Estimated by a model fitted to DFT

ML-predicted HSE06 run on wurtzite ZnO, Fe on Zn's site next to Sn on Zn's site (remark: shallow levels aren't counted) finished: ε(+2/+1) referenced to the valence band edge = 2.33 eV
surrogate HSE06 run on 4H-SiC [P63mc], Te-on-Si substitution and Mo on the Si sublattice side by side (remark: shallow levels aren't counted) finished: transition level above valence band (+2/+1) = 1.81 eV
ML-estimated HSE06 run on monoclinic HfO2, interstitial Cu atom and one Na atom in place of a host Hf atom side by side (remark: shallow levels aren't counted) finished: transition level above valence band (0/-1) = 1.47 eV
estimated HSE06 run on β-Si3N4 [P63/m], complex of substitutional S on the N sublattice and interstitial Cr (remark: shallow levels aren't counted) finished: position of the +2/+1 level above the VBM = 2.39 eV
ML-estimated HSE06 run on α-Al2O3, O vacancy paired with a Cu interstitial finished: binding energy for v_O(+1) + Cu_i(+1) → v_O–Cu_i(+2) = 0.89 eV
estimated HSE06 run on β-Ga2O3, one Ni atom in an interstitial position as a nearest neighbour of the O vacancy finished: binding energy (attraction positive) for v_O(0) + Ni_i(+1) → v_O–Ni_i(+1) = 0.61 eV